| Formula | Space group | Method | Remark | Result |
|---|---|---|---|---|
| cubic CoAl(110)/cubic BaZrO3(100) interface | - | ML-r2SCAN+rVV10 | this method failed a lab check | ideal work of separation (W_sep) 1.3 J m-2 |
| BaTb3IO12 | Cmcm | ML-r2SCAN | without LO-TO splitting | highest-frequency Γ mode without LO–TO splitting 877 1/cm |
| NbSe4I bilayer | - | ML-r2SCAN+rVV10 | this method failed a lab check | work of adhesion (Wad) 0.27 J m-2 |
| LiCoAsS3 | Cc | ML-r2SCAN | - | bulk modulus B 34 GPa |